compound  symmetry  theory  result
CoP2O7  P21  ML-r2SCAN+U  hole mass 5.2 m_e
Cs₆Na₃SrCr₄F₂₃  P1, triclinic  ML-r2SCAN+U  hole mass 48 m_e
Be₂SnGeN₄  P1, triclinic  ML-r2SCAN  hole mass 1.03 m_e
LiPH₂Se₂  C2/m, monoclinic  ML-r2SCAN+rVV10  hole mass 1.06 m_e
FrLiLa₂O₄  Cmcm, orthorhombic  ML-r2SCAN  hole mass 4.9 m_e
La₃NiGeSe₇  P1̄, triclinic  ML-r2SCAN  hole mass 5.8 m_e
Rb₃Na₆Nb₃Sn₂O₁₆  P1̄, triclinic  ML-r2SCAN+rVV10, averaged at 300 K  mean hole mass 11.3 mₑ
CuPdCl4  C2/m  ML-r2SCAN+U+rVV10  hole mass 3.00 m_e
BaRh₂O₄  Pmmn, orthorhombic  ML-r2SCAN  hole mass 4.6 m_e
GeSe  Pnma  ML-r2SCAN+rVV10  hole mass 0.61 m_e
C₁₁H₁₇NO₂  P2₁, monoclinic  ML-r2SCAN+rVV10  hole mass 10.1 m_e
C17H14INO2  P-1  ML-r2SCAN+rVV10  hole mass 8.2 m_e
TcAs₂Te₂  P3m1, trigonal  ML-HSE06 with spin-orbit coupling where it matters, averaged at 300 K, over all directions  mean hole mass in HSE06 0.87 mₑ
PtGe₂₃N₃₂  R3̄m, rhombohedral  ML-r2SCAN  hole mass 1.42 m_e
C₁₂H₁₁Sb₃O₄  Pmma, orthorhombic  ML-r2SCAN+rVV10  hole mass 1.63 m_e
ZnTeO₄  Cmmm, orthorhombic  ML-r2SCAN  hole mass 1.60 m_e
ScSb₃Te₆  R3̄m, rhombohedral  ML-r2SCAN+rVV10  hole mass 0.52 m_e
Ca₂ZrPa₂TiAs₂O₁₆  P1, triclinic  ML-r2SCAN  hole mass 3.9 m_e
Rb₂MgSn₂O₆  C2/m, monoclinic  ML-r2SCAN  hole mass 3.9 m_e
C₁₀H₁₂Br₄Si₂Pb  C2/m, monoclinic  ML-r2SCAN+rVV10  hole mass 1.30 m_e
CrSeI  I4₁md, tetragonal  ML-HSE06 with spin-orbit coupling where it matters, averaged at 300 K, over all directions  mean hole mass in HSE06 0.79 mₑ
B₄Ag₈F₂O₆Pb₂S₂  C2/c, monoclinic  ML-r2SCAN+rVV10  hole mass 0.87 m_e
RbGeSb  R3m  ML-r2SCAN+rVV10  hole mass 0.34 m_e
C₆H₄O₂NBr  P1̄, triclinic  ML-r2SCAN+rVV10  hole mass 4.9 m_e